Rough figures, taken from calculations and perturbed at random

Within approximate HSE06, Mg substituting for Hf complexed with N substituting for O in ferroelectric orthorhombic hafnium(IV) oxide (remark: the host may rearrange around Mg_Hf–N_O(0); the host may rearrange around Mg_Hf(0)) is found to have a complex binding energy for neutral defects (isolated defects minus complex) of 2.84 eV.